At the ML-r²SCAN level, a V_{Ir} (q = 0) center in Mg2Ir3In (P-3m1) (Ir-rich) shows a change of net moment of 0.00 μB.